Values estimated by a neural network (not first-principles results).

According to ML-r2SCAN, Er3NiAl3Ge2 (space group P-62m) has a shear modulus of 68 GPa.

At the ML-r2SCAN level, Hf4SnSi2 (space group P63/mmc) shows a shear modulus of 74 GPa.